Calculated results with some random noise added

Task: estimate the approximate HSE06 result for Ti on Hf's site next to a vacancy of Hf in monoclinic HfO2 (P21/c) (remark: the host may rearrange around Ti_Hf–v_Hf(0); Ti_Hf–v_Hf can rearrange into a lower defect; the host may rearrange around v_Hf(0)).
Answer: E$_{b}$ (energy released on pairing) for neutral pair from neutral constituents 0.64 eV

Task: estimate the approximate HSE06 result for the vacancy–Be complex ($\mathrm{V_{Ga}}$–$\mathrm{Be_{Ga}}$) in wurtzite GaN (P6$_{3}$mc) (remark: Be_Ga–v_Ga can rearrange into a lower defect).
Answer: E$_{b}$ (energy released on pairing) for ($\mathrm{Be_{Ga}}$-$\mathrm{V_{Ga}}$)[3-] from $\mathrm{Be_{Ga}}$[-] + $\mathrm{V_{Ga}}$[2-] -1.06 eV